Estimates, from a fitted model

# ML-estimated mean atomic volume [Å³/atom]; ML-estimated room-temperature thermal conductivity [W/(m K)]; ML-estimated shear modulus [GPa]; ML-estimated enthalpy of formation from the elements [eV atom⁻¹]
Rb4Mg4Cl10O: 24.8, 1.02, 14.9, -2.32
Si4O4F2S4Cl3: 21.0, 2.09, 8.5, -1.88
Cu3K2.7P2Ru0.3: 22.9, 1.78, 15.5, -0.37
Y3InB (Pm-3m): 24.4, 11.0, 42.6, -0.47
BiSe2: 27.4, 1.05, 14.8, -0.26
H8CuN3O3F3: 9.28, 1.44, 9.6, -0.84
YIn0.2Mg0.8: 27.3, 13.4, 26.1, -0.26
H4C6BrNF6: 12.10, 1.55, 4.00, -0.75
CsH5S2Br2O6: 16.36, 0.86, 6.1, -1.11
RbNa2Cr2CuClO6: 16.17, 1.98, 20.2, -1.92
SrIr(SbO4)2: 12.93, 2.80, 53, -1.75
MgMn2B2: 10.29, 16.4, 100, -0.29
Na2Ge1.9Si0.1Se5: 27.0, 0.86, 10.0, -0.70
CuPd3: 14.07, 84, 49.0, -0.08
K2Mg3Cl2F6: 16.14, 2.77, 29.5, -3.30
ClCs3S3Te: 36.7, 0.419, 6.9, -1.24